Surrogate-model predictions for real and hypothetical materials (not calculations)

ML-r2SCAN run on glassy FeBP (atomic ratio Fe:B:P = 61:19:20) (remark: a learned potential made the glass; the modulus is about 15% above a fully relaxed glass's) finished: Young's modulus E = 171 GPa
ML-r²SCAN+rVV10 run on Zn–O–N glass (54.1 at.% Zn, 29.4 at.% O and 16.5 at.% N) (remark: a learned potential made the glass) finished: Young's modulus E = 90 GPa